1. tetragonal CoRbSrF6 (P42nm): ML-r2SCAN+U shear sound velocity 1.97 km/s
2. cubic Zn3Gd (Pm-3m): ML-DFT (r2SCAN) imaginary part of the interband dielectric function at 2 eV 18.2
3. trigonal HgK2S6 (P-3m1): ML-r2SCAN shifted to the HSE06 gap index of refraction for c-polarized light (589 nm) 2.35
4. cubic NbNa3Te4 (P-43m): ML-r2SCAN+rVV10 and r2SCAN maximum e31,f 0.232 C m⁻²
5. TlYSe2 (R-3m): ML-r2SCAN+rVV10 elastic anisotropy (universal index) 0.72
6. triclinic Ga2ZnTe3O (P1), 300 K: ML-DFT (r2SCAN) κ-weighted median phonon speed 1.84 km/s
7. rhombohedral Cu5La2Sb5 (R3m): ML-DFT (r2SCAN) (remark: probably metallic, and in good metals electrons carry most of the heat) lower limit of lattice thermal conductivity 0.556 W m-1 K-1
8. Pd(001)/PdSi(011) interface: ML-r2SCAN+rVV10 (remark: this method failed a lab check) Wad (capped at 2γ_metal) 3.88 J m-2
9. trigonal Pt4Rh7Ru (P-3m1): ML-DFT (r2SCAN) unscreened Drude plasma energy 7.11 eV
10. tetragonal Ir3ThKSi2B (P4/nmm): ML-r2SCAN+rVV10 spectral reflectance R(λ) at 650 nm 40.4 %
11. hexagonal YSi6 (P-6m2): ML-DFT (r2SCAN) elastic constant C12 70 GPa
12. monoclinic Bi3I2Br3F4 (C2/m): ML-r2SCAN+rVV10 electron effective mass for density of states calculations 0.68 m_0